Q: What does ML-HSE06 + SOC give for the In0.1875Al0.1875Ga0.625Sb/In0.1875Al0.8125As0.9375Sb0.0625 heterojunction, pseudomorphic on GaSb(001) (remark: this method failed a lab check)?
A: The valence-band offset (In0.1875Al0.1875Ga0.625Sb minus In0.1875Al0.8125As0.9375Sb0.0625) is 0.69 eV.

Task: estimate the ML-HSE06 + SOC result for the In0.125Al0.1875Ga0.6875As/InAs1−xPx (x = 0.3125) heterojunction, pseudomorphic on GaAs(001) (remark: this method failed a lab check).
Answer: valence-band offset (In0.125Al0.1875Ga0.6875As minus InAs0.6875P0.3125) -0.23 eV

Task: estimate the ML-HSE06 + SOC result for the GaP1−xSbx (x = 0.0625)/MgSe heterojunction, pseudomorphic on GaP(001) (remark: this method failed a lab check).
Answer: valence-band offset (GaP0.9375Sb0.0625 minus MgSe) 1.37 eV

Q: What does ML-HSE06 + SOC give for the In0.125Al0.875As0.4375Sb0.5625/InxGa1−xAs (x = 0.875) heterojunction, pseudomorphic on InP(001) (remark: this method failed a lab check)?
A: The valence-band offset (In0.125Al0.875As0.4375Sb0.5625 minus In0.875Ga0.125As) is 0.04 eV.

Q: What does ML-HSE06 + SOC give for the MgS1−xSex (x = 0.0625)/In0.4375Al0.5625As0.625P0.375 heterojunction, pseudomorphic on InP(001) (remark: this method failed a lab check)?
A: The valence-band offset (MgS0.9375Se0.0625 minus In0.4375Al0.5625As0.625P0.375) is -1.87 eV.

Task: estimate the ML-HSE06 + SOC result for the ZnS1−xTex (x = 0.5625)/Zn0.25Cd0.3125Mg0.4375S0.5Se0.5 heterojunction, pseudomorphic on GaAs(001) (remark: this method failed a lab check).
Answer: valence-band offset (ZnS0.4375Te0.5625 minus Zn0.25Cd0.3125Mg0.4375S0.5Se0.5) 1.23 eV

Q: What does ML-HSE06 + SOC give for the ZnxMg1−xSe (x = 0.6875)/ZnxMg1−xSe (x = 0.625) heterojunction, pseudomorphic on GaAs(110) (remark: this method failed a lab check)?
A: The valence-band offset (Zn0.6875Mg0.3125Se minus Zn0.625Mg0.375Se) is 0.04 eV.

Q: What does ML-HSE06 + SOC give for the AlAs1−xSbx (x = 0.375)/Ge heterojunction, pseudomorphic on AlAs(001) (remark: this method failed a lab check)?
A: The valence-band offset (AlAs0.625Sb0.375 minus Ge) is -0.57 eV.

Task: estimate the ML-HSE06 + SOC result for the AlSb/InxGa1−xAs (x = 0.875) heterojunction, pseudomorphic on InP(001) (remark: this method failed a lab check).
Answer: valence-band offset (AlSb minus In0.875Ga0.125As) 0.35 eV

Q: What does ML-HSE06 + SOC give for In0.375Al0.25Ga0.375Sb/Cd0.0625Mg0.9375S0.5Te0.5 on InAs0.875Sb0.125(001) (remark: this method failed a lab check)?
A: The valence-band offset (In0.375Al0.25Ga0.375Sb minus Cd0.0625Mg0.9375S0.5Te0.5) is 1.66 eV.

Task: estimate the ML-HSE06 + SOC result for In0.3125Ga0.6875As/AlAs0.875Sb0.125 on GaAs(001) (remark: this method failed a lab check).
Answer: valence-band offset (In0.3125Ga0.6875As minus AlAs0.875Sb0.125) 0.40 eV

Task: estimate the ML-HSE06 + SOC result for the GaAs1−xSbx (x = 0.375)/Al0.5625Ga0.4375As0.5Sb0.5 heterojunction, pseudomorphic on In0.875Al0.125As(001) (remark: this method failed a lab check).
Answer: valence-band offset (GaAs0.625Sb0.375 minus Al0.5625Ga0.4375As0.5Sb0.5) 0.28 eV

Task: estimate the ML-HSE06 + SOC result for the HgxMg1−xS (x = 0.5)/Ge1−xSnx (x = 0.03125) heterojunction, pseudomorphic on Si(110) (remark: this method failed a lab check).
Answer: valence-band offset (Hg0.5Mg0.5S minus Ge0.96875Sn0.03125) -1.89 eV

Task: estimate the ML-HSE06 + SOC result for In0.75Ga0.25P/AlAs0.6875Sb0.3125 on InP(110) (remark: this method failed a lab check).
Answer: valence-band offset (In0.75Ga0.25P minus AlAs0.6875Sb0.3125) -0.29 eV

Task: estimate the ML-HSE06 + SOC result for the InAs/In0.8125Al0.1875As0.75Sb0.25 heterojunction, pseudomorphic on GaSb(001) (remark: this method failed a lab check).
Answer: valence-band offset (InAs minus In0.8125Al0.1875As0.75Sb0.25) -0.14 eV

Q: What does ML-HSE06 + SOC give for In0.75Al0.25As0.875Sb0.125/Al0.4375Ga0.5625As0.5Sb0.5 on InAs(001) (remark: this method failed a lab check)?
A: The valence-band offset (In0.75Al0.25As0.875Sb0.125 minus Al0.4375Ga0.5625As0.5Sb0.5) is -0.23 eV.